# Output of a DFT surrogate for possibly hypothetical materials

CoAl (110)–BaWO4 (001) (scheelite type) interface
functional: ML-r2SCAN+rVV10
remark: this method failed a lab check
work of interfacial separation per unit area: 0.7 J/m²

C6H8N4O2 (#14)
functional: ML-HSE06
estimated band gap: 4.3 eV

Na2Pu2GaBr12F3 (P3)
functional: ML-r²SCAN
electron effective mass m*: 21 m_e

KBaYWO6 (#129)
functional: ML-G0W0 with spin-orbit coupling
estimated band gap: 4.3 eV

Li2MgMnF6 (#146)
functional: ML-HSE06
estimated band gap: 5.9 eV

amorphous B0.7La0.3O1.5 on GaN
functional: ML-r2SCAN with hybrid band edges
remark: a learned potential made the glass; this method failed a lab check
ΔEc (insulator minus the semiconductor): 3.3 eV

sodium aluminum bromide (#14), (112) face, from the bulk band edges
functional: ML-HSE06
valence band maximum below the vacuum level: 8.1 eV

melt-quenched amorphous Sb17Ge4S62Te17
functional: ML-r2SCAN with HSE06's shift
remark: a learned potential made the glass; this method failed a lab check
estimated Tauc gap: 1.3 eV

LiSc6Ga3S14 (P3)
functional: ML-r²SCAN
shear elastic modulus: 31 GPa

Hf3Sc2Zn3In4Te18 (Fdd2)
functional: ML-r2SCAN+rVV10
bulk elastic modulus: 33 GPa

CrAl5 (#167)
functional: ML-r²SCAN
enthalpy of formation: -0.1 eV atom⁻¹

Au3Zn/Si (001) Schottky contact, with Ba segregation
functional: ML-r2SCAN with HSE06 band edges
remark: this method failed a lab check
Schottky barrier Φn: 0.4 eV

MgCu2/Cd2SeTe (001) Schottky contact
functional: ML-r2SCAN with HSE06 band edges
remark: this method failed a lab check
Schottky barrier Φn: -0.2 eV

caesium tungstate (#5)
functional: ML-r²SCAN
effective mass (holes): 12 m_e

TlSrO3 (Imma)
functional: ML-r2SCAN, quasi-harmonic to first order
mean linear thermal expansion coefficient at 300 K from r2SCAN: 14 ×10⁻⁶ K⁻¹

melt-quenched amorphous As51Sb12Si9Se28
functional: ML-r²SCAN
remark: a learned potential made the glass
DC dielectric constant: 15

ZrSnF8 (#84)
functional: ML-r²SCAN
enthalpy of formation: -3.3 eV atom⁻¹

amorphous Sb69La31 oxide
functional: ML-r²SCAN
remark: a learned potential made the glass
estimated bandgap energy with band tails included: 2.9 eV

LaIr3 (P63/mmc)
functional: ML-r²SCAN
ħω_p: 3.2 eV

amorphous Co50Si27Mg14Al9 oxide
functional: ML-r²SCAN
remark: a learned potential made the glass
DC dielectric constant: 9

La2CoN2 (#139), (001) face
functional: ML-r2SCAN+rVV10
surface energy γ: 1.2 J/m²

Tm4ZrN5 (I4/m), (310) surface
functional: ML-r²SCAN
workfunction: 1.9 eV

TiWSi (#189)
functional: ML-r²SCAN
shear elastic modulus: 106 GPa

melt-quenched amorphous C17N49Si24B10 (2.426 g/cc)
functional: ML-r2SCAN+rVV10
remark: a learned potential made the glass
Young's modulus (Y): 183 GPa